# Machine-learning estimates for possibly hypothetical materials

ML-r2SCAN + SOC predicts that CsNa2CoF6 (space group R-3) has a r2SCAN gap with SOC of 2.19 eV.
ML-r2SCAN+rVV10 gives NaTi3Sb5 (space group P6/mmm) a plasmonic FOM (−Re ε/Im ε) at 633 nm of 0.01.
ML-r²SCAN predicts that Ce2Mn7ZnGeP2 (space group I4/mmm) has a reflectivity at 450 nm of 45.4 %.
ML-r2SCAN+U gives Ta2Cu3O8 (space group No. 2) a maximum atomic magnetic moment μ_max of 0.70 Bohr magnetons.
ML-r²SCAN gives UBa2Li2O2S4 (space group No. 2) (300 K) a volumetric heat capacity at constant volume of 1.72 MJ/(m³ K).
ML-r2SCAN+rVV10 predicts that amorphous lanthanum silicon tin oxide (Si/(La+Si+Sn) = 0.29, Sn/(La+Si+Sn) = 0.23) (remark: a learned potential made the glass) has an average cation CN of 5.90.
ML-r²SCAN predicts that GaMgCa6 (space group No. 107) has an ε″ (interband, 1 eV) of 26.2.
ML-PBEsol+U predicts that CPO4 (space group No. 63) has a ΣI_IR of 6129 km/mol.